Machine-learning estimates, not calculations

Pnma TiSi(001) on Fm-3m Pt(111) | estimated r²SCAN+rVV10 | work of separation: 4.8 J/m^2
film of copper dialuminide (110) [I4/mcm] on platinum monogermanide (101) [Pnma] | estimated r²SCAN+rVV10 | work of separation: 2.64 J/m^2
film of SrZnF4(001) [I4_1/a] on zinc oxide (10-10) [P6_3mc] | estimated r²SCAN+rVV10 | work of separation: 1.18 J/m^2
film of dicobalt silicide (001) [Pnma] on cadmium fluoride (111) [Fm-3m] | estimated r²SCAN+rVV10 (remark: this method failed a lab check: work of separation) | work of separation: 0.83 J/m^2
film of iridium oxide (100) [P4_2/mnm] on Pd3Te2(010) [Cmcm] | estimated r²SCAN+rVV10 | work of separation: 1.47 J/m^2
film of Zr2Ni(110) [I4/mcm] on protactinium nitride (111) [Fm-3m] | estimated r²SCAN+rVV10 | work of separation: 3.27 J/m^2
film of molybdenum(110) [Im-3m] on technetium(0001) [P6_3/mmc] | estimated r²SCAN+rVV10 | work of separation: 5.35 J/m^2
film of zirconium(10-10) [P6_3/mmc] on diniobium carbide (100) [Pnma] | estimated r²SCAN+rVV10 | work of separation: 5.48 J/m^2
film of palladium diarsenide (110) [Pa-3] on PtTe(0001) [R-3m] | estimated r²SCAN+rVV10 | work of separation: 0.67 J/m^2
film of tungsten(110) [Im-3m] on PtCoO2(01-12) [R-3m] | estimated r²SCAN+rVV10 | work of separation: 3.96 J/m^2
film of zinc diphosphide (001) [P4_32_12] on lanthanum oxide (0001) [P-3m1] | estimated r²SCAN+rVV10 | work of separation: 0.79 J/m^2
film of scandium monoselenide (100) [Fm-3m] on LuMg(111) [Pm-3m] | estimated r²SCAN+rVV10 | work of separation: 1.22 J/m^2
film of calcium selenide (100) [Fm-3m] on magnesium oxide (100) [Fm-3m] | estimated r²SCAN+rVV10 | work of separation: 0.4 J/m^2
film of ScPd3(100) [Pm-3m] on Nb3Pt(100) [Pm-3n] | estimated r²SCAN+rVV10 | work of separation: 4.11 J/m^2
P63/mmc Ti2AlC(0001) on Pnma YCuS2(100) | estimated r²SCAN+rVV10 (remark: this method failed a lab check: work of separation) | work of separation: 2.2 J/m^2
film of YGe(001) [Cmcm] on magnesium silicon arsenide (110) [I-42d] | estimated r²SCAN+rVV10 (remark: this method failed a lab check: work of separation) | work of separation: 1.46 J/m^2
Im-3m W(111) on R-3m Sr2NI(0001) | estimated r²SCAN+rVV10 (remark: this method failed a lab check: work of separation) | work of separation: 0.6 J/m^2
film of Li2PdO2(001) [Immm] on Ba3P4(010) [Fdd2] | estimated r²SCAN+rVV10 | work of separation: 0.75 J/m^2
Fm-3m Pt(100) on Pnma PdGe(101) | estimated r²SCAN+rVV10 | work of separation: 3.95 J/m^2
film of ScRh3(100) [Pm-3m] on SrPd2(111) [Fd-3m] | estimated r²SCAN+rVV10 | work of separation: 2.62 J/m^2
film of MgAg(111) [Pm-3m] on holmium(0001) [P6_3/mmc] | estimated r²SCAN+rVV10 | work of separation: 2.44 J/m^2
film of zirconium disilicide (010) [Cmcm] on barium iodide (100) [Pnma] | estimated r²SCAN+rVV10 (remark: this method failed a lab check: work of separation) | work of separation: 0.66 J/m^2
film of Ba3P4(010) [Fdd2] on RbLaSe2(0001) [R-3m] | estimated r²SCAN+rVV10 | work of separation: 0.59 J/m^2
P63/mmc C(0001) on R-3m Sr2NBr(10-11) | estimated r²SCAN+rVV10 (remark: this method failed a lab check: work of separation) | work of separation: 0.32 J/m^2